A fitted model's guesses (not first-principles results).

* Ba2ScSe3 (P-3m1): ML-r2SCAN+rVV10 bulk modulus 54 GPa